* Bi2O2(SeO3) (#39), N_O center: ML-r2SCAN+rVV10 with HSE06 band edges (remark: further charges may be stable) (1−/0) acceptor level above the valence band 1.06 eV
* Y2O3 (P-3m1), La on Y's site: ML-DFT-HSE06 (remark: further charges may be stable) (1−/0) acceptor level above the valence band 5.61 eV
* BaSb2B2O7 (#155), In_Sb center: ML-DFT-HSE06 (remark: further charges may be stable) (1−/0) acceptor level above the valence band 2.61 eV
* TbPtSb (#216), O_Sb center: ML-r2SCAN with HSE06 band edges (remark: further charges may be stable; 4f levels left out) (1−/0) acceptor level above the valence band 0.26 eV
* ZnSb (Pbca), Ge on Sb's site: ML-r2SCAN with HSE06 band edges (remark: further charges may be stable) (1−/0) acceptor level above the valence band 0.00 eV
* Tl2Ge2S5 (#2), Ga_Ge center: ML-r2SCAN+rVV10 with HSE06 band edges (remark: further charges may be stable) (1−/0) acceptor level above the valence band 0.52 eV
* Ga7BN8 (#8), Cr_Ga center: ML-DFT-HSE06 (remark: further charges may be stable) (1−/0) acceptor level above the valence band 2.92 eV
* Ba2MgAs2 (#36), K_Ba center: ML-DFT-HSE06 (remark: further charges may be stable) (1−/0) acceptor level above the valence band 0.02 eV
* MgHgZn2Te4 (#121), V_Mg center: ML-DD-RSH-CAM (remark: further charges may be stable) (1−/0) acceptor level above the valence band 0.61 eV
* SiS2 (silicon(IV) sulfide) (#72), As_Si center: ML-DFT-HSE06 (remark: further charges may be stable) (1−/0) acceptor level above the valence band 2.11 eV
* C18H32CdN6O8 (#5), Br_O center: ML-DD-RSH-CAM (remark: further charges may be stable) (1−/0) acceptor level above the valence band 6.57 eV
* BS2 (boron disulfide) (#14), N_S center: ML-r2SCAN+rVV10 with HSE06 band edges (remark: further charges may be stable) (1−/0) acceptor level above the valence band 1.17 eV
* La2MoO6 (C2/c), O vacancy: ML-r2SCAN with HSE06 band edges (remark: further charges may be stable) (1−/0) acceptor level above the valence band 3.48 eV
* CaZnS2 (P-4m2), Zn on S's site: ML-DFT-HSE06 (remark: further charges may be stable) (1−/0) acceptor level above the valence band 3.06 eV
* RaLaAlO4 (#19), Hf_Al center: ML-DFT-HSE06 (remark: further charges may be stable) (1−/0) acceptor level above the valence band 5.19 eV
* P4ON6 (#58), N_i center: ML-r2SCAN with HSE06 band edges (remark: further charges may be stable) (1−/0) acceptor level above the valence band 2.87 eV